Estimated by a model fitted to DFT

Pm-3m ZrRu(110) on I41/amd Sn(100)
functional: estimated r2SCAN+rVV10
separation work: 2.61 J m-2

P63/mmc Lu(10-10) on Pm-3m HoTl(110)
functional: estimated r2SCAN+rVV10
separation work: 2.34 J m-2

Im-3m K(110) on R-3c GaF3(01-12)
functional: estimated r2SCAN+rVV10
remark: this method failed a lab check: work of separation
separation work: 1.51 J m-2

I4/mmm In(001) on C2/m TaSb2(10-1)
functional: estimated r2SCAN+rVV10
separation work: 1.23 J m-2

P-3m1 TiTe2(0001) on P63/mmc TiSe(10-10)
functional: estimated r2SCAN+rVV10
separation work: 0.38 J m-2

P63/mcm Zr5Si3(10-10) on P63/mcm Hf5Al3N(10-10)
functional: estimated r2SCAN+rVV10
separation work: 4.28 J m-2

I4/mmm NbGa3(101) on I4/mcm CoSn2(101)
functional: estimated r2SCAN+rVV10
separation work: 2.07 J m-2

Pm-3m NbO(110) on Pm-3m YPd3(110)
functional: estimated r2SCAN+rVV10
separation work: 3.39 J m-2